Machine-learning estimates, not calculations

Task: estimate the estimated HSE result for a Na atom occupying a Hf lattice site next to a S atom occupying an O lattice site in monoclinic HfO2 (remark: shallow levels aren't counted).
Answer: transition level below conduction band (+1/-1) 3.27 eV

Q: What does ML-estimated HSE give for interstitial Be next to interstitial H in 4H-SiC (P63mc) (remark: shallow levels aren't counted)?
A: The transition level above valence band (+1/-1) is 2.85 eV.